Within ML-r²SCAN+rVV10, I4/mmm Ba4As2O(101) on Ibam SiSe2(010) (remark: this method failed a lab check) is found to have a work of separation of 0.39 J/m².
Within ML-r²SCAN+rVV10 with HSE06 band edges, Mg on Ac's site in AcCl3 (space group P63/m) (remark: further charges may be stable) is found to have a transition level above valence band (0/-1) of 1.80 eV.
amorphous Ho49Si45Al6 oxynitride with 12% N was studied in ML-r²SCAN (remark: a learned potential made the glass), where its predicted gap with tail states equals 3.82 eV.
Tl3SiTe4 (001) (space group No. 121) was studied in ML-r²SCAN, where its adsorption energy of F by r2SCAN equals 0.11 eV.
MgF2 (100) (space group No. 136) (from the bulk band edges) was studied in ML-r²SCAN+U, where its ionization potential equals 10.43 eV.
Within ML-r²SCAN, amorphous MgO-SiO2-Ta2O5 (molar ratio 64.9:30.4:4.7) (remark: a learned potential made the glass) is found to have a predicted gap with tail states of 4.13 eV.
Within ML-r²SCAN, Nb2RaBa3O9 (space group No. 176) is found to have a static permittivity of 20.9.
Cmcm SrSn(010) on P3221 SiO2(10-10) was studied in ML-r²SCAN+rVV10 (remark: this method failed a lab check), where its work of separation equals 1.97 J/m².